Approximate values: calculated results with some random noise added.

Result for the a-In0.6Hf0.4O1.7–GaN interface (remark: a learned potential made the glass; this method failed a lab check: barrier for electrons), approximate r2SCAN with hybrid band edges level, barrier height for electrons going from GaN to In0.6Hf0.4O1.7: about -0.3 eV.
Method: approximate r2SCAN meta-GGA; property: ΔE vs. main interface site (Ge site, atomic layer 1 of Ge); structure: Zn in place of Ge at the interface of GaAs on Ge(110) (1.46×10¹⁴ per cm²); value: about 0.08 eV.
Approximate r2SCAN meta-GGA predicts the ΔE relative to the closest pair (lowest found, q = +1, d = 5.45 Å) for a pair made of C on a lattice site and P on a lattice site (CSi–PSi) in diamond cubic Si (Fd-3m, #227) to be about -0.7 eV.
Q: What is the approximate r2SCAN meta-GGA (2−/−) CTL above the VBM for a pair made of N at the S position and a missing S atom (NS–VS) in 2H-MoS2 (P6_3/mmc, #194) (remark: N_S–v_S(-2) has its parts in two layers; at or just beyond a band edge in HSE06)? A: about 0.70 eV.
Applied to the Ga0.5In0.5As/AlSb0.8125As0.1875 interface, coherently strained to (001)-oriented InP, approximate HSE06 + spin-orbit coupling gives the barrier height for electrons going from In0.5Ga0.5As to AlAs0.1875Sb0.8125 as about 1.16 eV.
